{"formula": "Sb₃GaN", "sg": "Pmmn", "xc": "ML-DFT (r2SCAN)", "transverse sound velocity [km s⁻¹]": 1.92}
{"formula": "Rb₂PtS₂", "sg": "Immm", "xc": "ML-r2SCAN+rVV10", "transverse sound velocity [km s⁻¹]": 1.93}
{"formula": "Y₈As₄S₃", "sg": "C2/m", "xc": "ML-DFT (r2SCAN)", "transverse sound velocity [km s⁻¹]": 3.23}
{"formula": "BaSr₆Ga₂", "sg": "C2/m", "xc": "ML-DFT (r2SCAN)", "transverse sound velocity [km s⁻¹]": 1.70}
{"formula": "CaLa₂Zn", "sg": "P4mm", "xc": "ML-DFT (r2SCAN)", "transverse sound velocity [km s⁻¹]": 1.94}
{"formula": "Ni₂O₂F₃", "sg": "Cc", "xc": "ML-r2SCAN+U", "transverse sound velocity [km s⁻¹]": 2.99}
{"formula": "VWRhGa", "sg": "F-43m", "xc": "ML-DFT (r2SCAN)", "transverse sound velocity [km s⁻¹]": 2.74}
{"formula": "MgCu₂SnS₄", "sg": "P3₁21", "xc": "ML-DFT (r2SCAN)", "transverse sound velocity [km s⁻¹]": 2.66}
{"formula": "SrScPt₄Si₂", "sg": "Im3̄", "xc": "ML-DFT (r2SCAN)", "transverse sound velocity [km s⁻¹]": 2.07}
{"formula": "Ge₆H₄BF₃N₂Se", "sg": "P222₁", "xc": "ML-r2SCAN+rVV10", "transverse sound velocity [km s⁻¹]": 1.78}
{"formula": "Sr₂Ga₂Co₂Te₂Rh", "sg": "I4̄2d", "xc": "ML-r2SCAN+rVV10", "transverse sound velocity [km s⁻¹]": 2.19}
{"formula": "Ca₂MgAg₆O₆", "sg": "P2₁", "xc": "ML-DFT (r2SCAN)", "transverse sound velocity [km s⁻¹]": 1.90}
{"formula": "Ba₃Pd₃Ge", "sg": "F4̄3m", "xc": "ML-DFT (r2SCAN)", "transverse sound velocity [km s⁻¹]": 1.32}
{"formula": "LiRh₂Al₄", "sg": "R3̄m", "xc": "ML-DFT (r2SCAN)", "transverse sound velocity [km s⁻¹]": 3.61}
{"formula": "MgSn3(TeO4)6", "sg": "R3", "xc": "ML-DFT (r2SCAN)", "transverse sound velocity [km s⁻¹]": 3.34}
{"formula": "Ac2AsS", "sg": "R-3m", "xc": "ML-DFT (r2SCAN)", "transverse sound velocity [km s⁻¹]": 2.32}
{"formula": "LaAu4Al8Ge", "sg": "Amm2", "xc": "ML-DFT (r2SCAN)", "transverse sound velocity [km s⁻¹]": 2.56}
{"formula": "Ti₃Ru₄Al", "sg": "P4₁22", "xc": "ML-DFT (r2SCAN)", "transverse sound velocity [km s⁻¹]": 3.60}
{"formula": "Mo₁₅Pt", "sg": "Pm3̄m", "xc": "ML-DFT (r2SCAN)", "transverse sound velocity [km s⁻¹]": 3.35}
{"formula": "Ca₄GeAs", "sg": "P4/mmm", "xc": "ML-DFT (r2SCAN)", "transverse sound velocity [km s⁻¹]": 3.04}
{"formula": "MoCu₅", "sg": "P4/mmm", "xc": "ML-DFT (r2SCAN)", "transverse sound velocity [km s⁻¹]": 2.53}
{"formula": "Cu₂TiO₄", "sg": "P2/m", "xc": "ML-r2SCAN+U", "transverse sound velocity [km s⁻¹]": 3.14}
{"formula": "Pt₅SnTe", "sg": "P4/mmm", "xc": "ML-DFT (r2SCAN)", "transverse sound velocity [km s⁻¹]": 1.32}
{"formula": "TiNbRu2", "sg": "P4/mmm", "xc": "ML-DFT (r2SCAN)", "transverse sound velocity [km s⁻¹]": 3.07}
{"formula": "Ca₂Nd₃Th₈Zn₃Ga₂", "sg": "P4/mmm", "xc": "ML-DFT (r2SCAN)", "transverse sound velocity [km s⁻¹]": 1.84}
{"formula": "Y₄Fe₂Zn₃", "sg": "P2/m", "xc": "ML-DFT (r2SCAN)", "transverse sound velocity [km s⁻¹]": 2.26}
{"formula": "Tl₂₂H₂₄W₂O₆", "sg": "P1̄", "xc": "ML-r2SCAN+rVV10", "transverse sound velocity [km s⁻¹]": 1.029}
{"formula": "BaMnCoSb2", "sg": "I-4m2", "xc": "ML-DFT (r2SCAN)", "transverse sound velocity [km s⁻¹]": 2.05}
{"formula": "ScMgGeIn", "sg": "F-43m", "xc": "ML-DFT (r2SCAN)", "transverse sound velocity [km s⁻¹]": 2.13}
{"formula": "Sc₄PdVAg₂", "sg": "R3̄m", "xc": "ML-DFT (r2SCAN)", "transverse sound velocity [km s⁻¹]": 2.41}
{"formula": "FeIrGe", "sg": "P4/nmm", "xc": "ML-DFT (r2SCAN)", "transverse sound velocity [km s⁻¹]": 2.22}
{"formula": "Cu₃AuGa₄", "sg": "P4/mmm", "xc": "ML-DFT (r2SCAN)", "transverse sound velocity [km s⁻¹]": 1.50}